# Output of a DFT surrogate

With ML-r²SCAN+rVV10, we obtain for Mg2OSe (#62) an effective mass of holes of 0.92 mₑ.
Calculations on Sc20Sn2Ge3P5S10 (I4/mmm) with ML-DFT (r2SCAN) yield an electrical resistivity at 300 K of 30.0 μΩ cm.
Calculations on the H interstitial (H_i) in ZnGeO3 (#161) with ML-r²SCAN with HSE06 band edges (remark: further charges may be stable) yield a charge-state transition level (0/+1) referenced to the VBM of 3.65 eV.
Calculations on a neutral Pd vacancy in CoPdSb (P4/nmm) (Pd-rich) with ML-DFT (r2SCAN) yield an energy of formation of 0.64 eV.
Calculations on the H interstitial (H_i) in TlAg2Cu2Na7As4 (#8) with an ML model of the study of a defect (r²SCAN, against HSE06's band edges) (remark: further charges may be stable) yield a defect formation enthalpy at mid-gap EF under the growth conditions most favourable to the defect of 1.20 eV.
With ML-r²SCAN+rVV10, we obtain for Ga4H7CuInO5 (#14) an average electron effective mass of 2.68 mₑ.
With ML-r²SCAN on a learned potential's paths, we obtain for migration of the Co vacancy in Rh6Co17Fe3Sc6 (#143) (path: the easiest) a diffusion barrier of 1.25 eV.
Calculations on ZrAl2SrN4 (#121) with ML-DFT (r2SCAN) yield an average electron effective mass of 0.59 mₑ.
Calculations on HgZn3Ba3O5 (#40) with ML-HSE06 with spin-orbit coupling where it matters, over all directions yield an average electron effective mass of 0.74 mₑ.
Calculations on AlGd2O3N (#107) with ML-DFT (r2SCAN) (remark: without LO-TO splitting) yield an ω_max(Γ) of 734 1/cm.
Calculations on LaC2 on Ge (110) with ML-DFT (r2SCAN) yield an energy per unit interface area of -0.19 J/m².
With ML-r²SCAN+rVV10, we obtain for the SnNi7Ga14Lu7Ba2(010) surface (#8) a work function φ of 3.76 eV.
With ML-DFT (r2SCAN), we obtain for CZrO4 (#4) a static dielectric constant of 12.1.
Calculations on Ag2CsPS4 (#23) with ML-hybrid DFT (HSE06) yield a predicted bandgap energy of 2.40 eV.
Calculations on InGeTe in bilayer form with ML-r²SCAN+rVV10 (remark: this method failed a lab check) yield an energy per unit area required to separate the layers of 0.253 J/m².
With ML-r²SCAN+rVV10, we obtain for AgSn3Te4 (I4/mmm) an incompressibility of 51.7 GPa.